# Output of a DFT surrogate for real and hypothetical materials (not calculations)

crystal  symmetry  system  method  remark  result
SiSn (Sn fraction 0.0625)/aluminum arsenide (substrate: AlAs(001))  -  -  ML-HSE06+SOC  this method failed a lab check  Ec(AlAs) - Ec(Si0.9375Sn0.0625) 0.49 eV
In0.25Ga0.75As0.25Sb0.75/aluminum antimonide (substrate: InAs(001))  -  -  ML-HSE06+SOC  this method failed a lab check  Ec(AlSb) - Ec(In0.25Ga0.75As0.25Sb0.75) 0.74 eV
tetragonal double perovskite Sr2GaSbO6  -  Ga-site Mg, in the growth regime where the defect forms most readily  ML-r2SCAN with HSE06 band edges  further charges may be stable  defect formation energy at mid-gap 0.23 eV
indium arsenide (110) contacted by scandium phosphide  -  -  ML-r2SCAN with HSE06 band edges  this method failed a lab check  n-type SBH -0.40 eV
cubic Ba2CaSO6  Fm-3m, No. 225  Ba-on-Ca antisite  ML-r2SCAN with HSE06 band edges  further charges may be stable  (+/0) level relative to the valence band maximum 0.76 eV
orthorhombic Tl2Te2O7  Pmmm, No. 47  -  ML-r²SCAN  -  electronic dielectric permittivity εel (r2SCAN meta-GGA) 5.47
monoclinic Pd(UO4)2  C2/m, No. 12  -  ML-r2SCAN+rVV10  -  shear modulus of elasticity 40.3 GPa
orthorhombic CsAlH2  Pnma, No. 62  absolute temperature 300 K  ML-r²SCAN  -  phonon thermal conductivity of the isotopically pure crystal 1.73 W m⁻¹ K⁻¹
trigonal Y3Ag2Ga  P-3m1, No. 164  (10-10) slab  ML-r²SCAN  -  specific surface energy 1.23 J m⁻²
monoclinic Li3TlF6  C2/m, No. 12  -  ML-r²SCAN  -  mh* 4.3 m0
BaCaVS4  P21/m  -  ML-HSE06  -  high-frequency relative permittivity 5.32
orthorhombic FrPH2  Pmmn, No. 59  -  ML-r2SCAN+rVV10  -  E_form -0.34 eV/atom